Rough figures, taken from calculations and perturbed at random.

The binding energy of the complex (positive = bound) for F_N•• + Hᵢ• ⇌ (F_N-Hᵢ)••• for F on N's site next to interstitial H in wurtzite GaN (P63mc), according to approximate HSE06, is about -0.67 eV.
Question: For a nearest-neighbor B_Si–P_Si pair in tetragonal hafnium silicate (I4₁/amd, #141) (remark: some electrons of B_Si–P_Si(-4) may be the host's own; B_Si–P_Si(-4) may not be converged), what is the (2-/4-) defect level above the top of the valence band in approximate r2SCAN? Answer: about 5.57 eV.
For the TiSi₂(010) (Fddd)/InGaZnO₄(112̄0) contact (remark: this method failed a lab check: a barrier's change between two metals on one substrate), we find the approximate r2SCAN+rVV10 with HSE06 band edges φ_Bp to be 3.04 eV.
The entry for Hf on Si's site next to a vacancy of Si in α-quartz SiO2 (P3221) (remark: Hf_Si–v_Si can rearrange into a lower defect) records the approximate PBE0 binding energy of the complex (positive = bound) for Hf_Si× + V_Si× ⇌ (Hf_Si-V_Si)× as 1.9 eV.
Evaluating the binding energy of the complex (positive = bound) for neutral defects for a nearest-neighbor Be_Al–Ti_Al pair in aluminum nitride with approximate HSE06 gives 4.1 eV.
